Formula  Space group  Case  Functional  Formation energy [eV]
LaNb4N6  Cmcm  neutral N vacancy, N-rich  ML-DFT (r2SCAN)  2.46
monoclinic CuP2S4  P2/m  neutral v_S defect, sulfur chemical potential at its upper limit  ML-r2SCAN+rVV10  1.05
orthorhombic PdIrPuO6  Pmm2  neutral v_Ir defect, iridium chemical potential at its upper limit  ML-DFT (r2SCAN)  4.48
Lu4As2O9  P1  neutral As vacancy, As-rich  ML-DFT (r2SCAN)  3.30
cubic ScAu2Al  Fm-3m  neutral v_Al defect, aluminum chemical potential at its upper limit  ML-DFT (r2SCAN)  1.46
monoclinic NiSiAs2O6  P21/c  neutral v_O defect, oxygen chemical potential at its upper limit  ML-r2SCAN+U  3.96
orthorhombic Ca2TaTe4  Pbam  neutral v_Ca defect, calcium chemical potential at its upper limit  ML-DFT (r2SCAN)  3.35
monoclinic Zr5N6  C2/m  neutral v_Zr defect, zirconium chemical potential at its upper limit  ML-DFT (r2SCAN)  4.23
monoclinic TlInGaI3  P21/m  neutral v_I defect, iodine chemical potential at its upper limit  ML-r2SCAN+rVV10  2.47
BaPtIn4  Pmma  neutral In vacancy, In-rich  ML-DFT (r2SCAN)  0.86
orthorhombic ordered Sc0.5Ga0.5N  Pmc21  neutral v_N defect, nitrogen chemical potential at its upper limit  ML-DFT (r2SCAN)  3.50
CaCo2(AsO4)2  R-3  neutral O vacancy, O-rich  ML-DFT (r2SCAN)  2.19